These calculated values have been blurred a little, so none is exact.

The approximate r²SCAN data give the segregation energy (from the interior of Ge) for Mg in place of Ge or Si at the interface of Ge on Si0.25Ge0.75(001) (0.79×10¹⁴ per cm²) (remark: the alloy is an ordered stand-in) as 0.08 eV.
If you need the transition level above valence band (-1/-2) for the Ta_{Zr}–Sr_{Zr} pair in m-ZrO₂, approximate HSE06 gives 5.0 eV.
With approximate HSE06 + SOC, the electron barrier from the first layer into the second for the SiGe (Ge fraction 0.5625)/SiGe (Ge fraction 0.25) heterojunction, pseudomorphic on Si₀.₇₅Ge₀.₂₅(001) is -0.28 eV.
For single-layer MoSi₂N₄/Ti(11-20), we find the approximate r²SCAN+rVV10 unrelaxed work of separation to be 0.27 J/m².
Within approximate HSE06 + SOC, the shift of the electron barrier for In for Si in plane 3 (site 1, with 4 Si as neighbours) at a contact of amorphous Ti0.50Si0.50 on Si, sample 3 comes to about 0.46 eV.
For the binding energy (positive if they attract) (Fermi level at the conduction band's bottom) of the S_{Ge}–In_{Ge} pair in diamond-cubic Ge (Fd-3m) (remark: a level of In_Ge–S_Ge(-1) may be missing), approximate HSE06 yields 0.71 eV.
Result for C on B's site next to interstitial H in BN (F-43m), approximate HSE06 level, binding energy (positive if they attract) (between neutral defects): about 4.58 eV.
Approximate r²SCAN puts the energy relative to the main interface site (in place of Si, in the third atomic layer of Si) for the Ge/Si(001) heterostructure with an interfacial Ge or Si atom replaced by Sb (areal density 1.69 × 10¹⁴ cm⁻²) at -0.02 eV.
